Estimates from a network trained on simulations for known or invented materials (not first-principles results).

We ran ML-r2SCAN meta-GGA on Os₃Cu₁₈In₇Rb₂ [P4/mmm, #123] and found that its elastic constant (C12) is 36 GPa.
When C12H9Cl5GaRu3P3 [P21/m] is calculated with ML-r2SCAN with spin–orbit coupling, the conduction spin splitting coefficient α is 0.000 eV Å.
When the CuZn(110)/Zr-ended SrZrO₃(010) (orthorhombic perovskite type) interface is calculated with ML-r2SCAN+rVV10 (remark: this method failed a lab check), the contact angle is 112 degrees.
When AgY₃Rb₃C₂₈ [P3m1, #156] is calculated with ML-r2SCAN meta-GGA, the permittivity at 633 nm (ε2) is 2.
We ran ML-r2SCAN meta-GGA on SnPd₉Ti₂ [P4/mmm, #123] and found that its interband ε2 (1 eV) is 46.
We ran ML-r2SCAN meta-GGA on Pd₉FeSi₂ [I4̄, #82] and found that its resistivity times mean free path is 21 ×10⁻¹⁶ Ω m².
When SnAuFeNi [F4̄3m, #216] is calculated with ML-r2SCAN meta-GGA, the volume is 15 Å³/atom.
When ZnPdTiGe₂ [I4̄m2, #119] is calculated with ML-r2SCAN meta-GGA, the sunlight absorbed by an opaque piece is 45 %.